Estimates from a network trained on simulations:

With ML-vdW-DF3-opt2, we obtain for Mg5CrSe6 in C2/m an energy of formation of -1.13 eV/atom.
With an ML model of the study of a defect (r2SCAN+rVV10, against HSE06's band edges), we obtain for B on O's site in Li2NdCuOSeS in P4/nmm (remark: further charges may be stable) a defect's formation energy in mid-gap, under the growth that favours it of 5.53 eV.
Calculations on Y5Al3InCu in P4/mmm with ML-r²SCAN yield a plasma frequency of 3.16 eV.
With ML-r2SCAN+rVV10, we obtain for CuAu(101) deposited on Ta2C(0001) (remark: this method failed a lab check) a work of separation of 4.17 J/m².
Calculations on the (10-1) facet of RbCrO3Br in P2_1/c (from the bulk band edges) with ML-r²SCAN yield an ionization energy of 7.56 eV.
With ML-r²SCAN, we obtain for Na3Cr2NpSe6 in C2/m a hole mass of 2.67 m_e.
Calculations on amorphous Si61Al28B11 oxynitride with 71% N with ML-r2SCAN+rVV10 (remark: a learned potential made the glass) yield a density of 2.90 g/cm³.
With ML-r2SCANh, we obtain for KBaHfNbO6 in F-43m a static permittivity of 71.